* monoclinic BaBiBS4 in P21/m: ML-DFT-r2SCAN elastic shear modulus 18.3 GPa
* rhombohedral Rh4Au3Sn in R-3m: ML-DFT-r2SCAN elastic shear modulus 47.3 GPa